Properties predicted by machine learning for known or invented materials (not calculations)

ML-r2SCAN+rVV10 with HSE06 band edges run on CoSi2(110) deposited on TlI(010) (remark: this method failed a lab check) finished: Schottky barrier to the conduction band = 1.26 eV
ML-r2SCAN+rVV10 with HSE06 band edges run on LiPb(10-11) deposited on BaSe(100) (remark: this method failed a lab check) finished: Schottky barrier to the conduction band = 0.35 eV
ML-r2SCAN+rVV10 with HSE06 band edges run on Ru(10-10) deposited on BaSrTi2O6(110) [perovskite (100)] (remark: this method failed a lab check) finished: Schottky barrier to the conduction band = 0.47 eV
ML-r2SCAN+rVV10 with HSE06 band edges run on Pm-3n Nb3Sn(110) on Immm CsS(101) (remark: this method failed a lab check) finished: Schottky barrier to the conduction band = 1.17 eV
ML-r2SCAN+rVV10 with HSE06 band edges run on PdGa(100) deposited on BaSrTi2O6(100) [perovskite (110)] (remark: this method failed a lab check) finished: Schottky barrier to the conduction band = 0.15 eV
ML-r2SCAN+rVV10 with HSE06 band edges run on P6/mmm YbSi2(11-20) on Ibam Ba2HgAs2(110) (remark: this method failed a lab check) finished: Schottky barrier to the conduction band = 0.35 eV
ML-r2SCAN+rVV10 with HSE06 band edges run on ScAs(100) deposited on Bi2O3(10-1) (remark: this method failed a lab check) finished: Schottky barrier to the conduction band = 0.86 eV
ML-r2SCAN+rVV10 with HSE06 band edges run on ScAl3(100) deposited on BaSiN2(010) (remark: this method failed a lab check) finished: Schottky barrier to the conduction band = 3.49 eV